Surrogate-model predictions

Task: estimate the ML-estimated HSE result for La on Hf's site next to Si on O's site in HfO2 (Pca21) (remark: shallow levels aren't counted).
Answer: ε(+/3+) − E_v 2.94 eV

Task: estimate the estimated HSE result for a defect pair of Sn at the Si position and N at an interstitial site (Sn_Si–Nᵢ) in α-quartz SiO₂ (P3₂21, no. 154).
Answer: complex binding energy (energy released on pairing) for Sn_Si⁰ + Nᵢ²⁺ ⇌ (Sn_Si-Nᵢ)²⁺ 0.42 eV

Q: What does ML-r²SCAN give for interstitial Co (Coᵢ) diffusion in SiC (F-43m, no. 216) (3C, charge state 0)?
A: The migration barrier is 1.84 eV.

Q: What does ML-estimated HSE give for a defect pair of Li at the Al position and an Al self-interstitial (Li_Al–Alᵢ) in AlN?
A: The complex binding energy (energy released on pairing) for Li_Al⁻ + Alᵢ³⁺ ⇌ (Li_Al-Alᵢ)²⁺ is 4.13 eV.

Task: estimate the surrogate HSE result for a defect pair of a vacancy on the Ga sublattice and Li at an interstitial site (V_Ga–Liᵢ) in GaN (remark: shallow levels aren't counted).
Answer: ε(−/0) − E_v 1.05 eV